glassy (ZnO)0.65(TiO2)0.21(SnO2)0.14
functional: ML-r2SCAN+rVV10
remark: a learned potential made the glass
energy of formation: -2.0 eV atom⁻¹

CdLi2GeTe4 (C2/m, monoclinic)
functional: ML-r2SCAN and r2SCAN+rVV10
static relative permittivity: 11

ScRe2–β-Ga2O3(100) interface
functional: ML-r2SCAN with HSE06 band edges
remark: this method failed a lab check
φ_Bn: 0.2 eV

SiSe2 (Ibam, orthorhombic), Cl atom occupying a Se lattice site
functional: ML-hybrid DFT (HSE06)
remark: further charges may be stable
transition level ε(0/1-) measured from the VBM: 2.0 eV

single-layer MoSSe (S side down) on a RhTe2 electrode
functional: ML-r2SCAN+rVV10 with HSE06 band edges
remark: this method failed a lab check
φ_Bn: 0.6 eV

interface between a-Hf0.6La0.4O1.8 and single-layer MoS2
functional: ML-r2SCAN with hybrid band edges
remark: a learned potential made the glass; this method failed a lab check
conduction band offset of the insulator with respect to the semiconductor: 3.3 eV

glassy C43H34N7Si16 (1.934 g/cm3)
functional: ML-r2SCAN+rVV10
remark: a learned potential made the glass
Young's modulus (Y): 102 GPa

Ba8Ca8TlCuN4 (C2/m)
functional: ML-DFT (r2SCAN)
Drude plasma frequency: 1.3 eV

LaCo5P3 (Cmcm)
functional: ML-hybrid DFT (HSE06)
estimated energy band gap: 0.0 eV

amorphous Co57B35W8
functional: ML-DFT (r2SCAN)
remark: a learned potential made the glass
energy of formation: 0.0 eV atom⁻¹

layered perovskite TiLaKO4
functional: ML-DFT (r2SCAN)
hole effective mass m_p*: 5 mₑ

CoTeO4F (P-1, triclinic)
functional: ML-r2SCAN+U
electron band mass: 8 mₑ

PdSnK6C2O9 (Amm2, orthorhombic)
functional: ML-r2SCANh
static relative permittivity: 7

PuYSr2O6 (P21/c, monoclinic)
functional: ML-r2SCAN+U
electron band mass: 24 mₑ

Yb3Ge5–Si(001) interface
functional: ML-r2SCAN with HSE06 band edges
remark: this method failed a lab check
φ_Bn: 0.2 eV

single-layer WS2 on a Ta(110) electrode
functional: ML-r2SCAN+rVV10 with HSE06 band edges
remark: this method failed a lab check
φ_Bn: 0.8 eV